Learned estimates of DFT results (not first-principles results)

Formula  Symmetry  Method  Static dielectric constant κ
GdLuFeScO6  I41/a  ML-hybrid DFT (HSE06)  24.6
trigonal LaThSbO6  P312  ML-hybrid DFT (HSE06)  18.4
orthorhombic Co2HfO4  Imma  ML-r2SCAN+U and HSE06  16.3
Ge3MoO6  P312  ML-r2SCAN+U and HSE06  10.0
hexagonal BaTcH9  P63/mmc  ML-DFT (r2SCAN)  11.0
Li3AgPbF11  Cmmm  ML-PBEsol+U  8.6
Cs8KRb7At16O48  Pm  ML-DFT (r2SCAN)  13.7
monoclinic CaTiF5  C2/c  ML-r2SCAN+U and HSE06  6.53
orthorhombic CaSi(BO3)2  Amm2  ML-hybrid DFT (HSE06)  7.2
α-Mn3O4  -  ML-r2SCAN+U and HSE06  11.1
rhombohedral Ca2ZrSiO6  R-3  ML-DFT (r2SCAN)  25.8
trigonal LaCoSeO6  P312  ML-r2SCAN+U  14.4
monoclinic K2BSO4F3  C2/m  ML-DFT (r2SCAN)  5.00
Li3PO4  Pmm2  ML-DFT (r2SCAN)  5.28
C22H24N2O18  P-1  ML-DFT (r2SCAN)  4.80
triclinic CaMgCdSbN  P-1  ML-DFT (r2SCAN)  21.4